ML estimates for possibly hypothetical materials (not calculations)

With ML-r2SCAN+rVV10, we obtain for Ru (0001) deposited on NaTaO3 (001) (orthorhombic perovskite structure) (remark: this method failed a lab check) an ideal work of separation of 1.33 J m-2.
Calculations on Ti3H10N9KO5 (space group Pc) with ML-r2SCAN+rVV10 yield a mh of 3.6 mₑ.